Neural-network predictions:

With an ML model of a dielectric-dependent hybrid+SOC, we obtain for BaSn0.25Ti0.75O3/SrSnO3 on PbHfO3(001) (remark: this method failed a lab check) a valence-band edge of the first layer above that of the second layer of 0.7 eV.

Calculations on the KNbO$_3$–PbHfO$_3$ heterointerface, pseudomorphic on LaScO$_3$(001) with an ML model of a dielectric-dependent hybrid+SOC (remark: this method failed a lab check) yield a valence-band edge of the first layer above that of the second layer of -0.6 eV.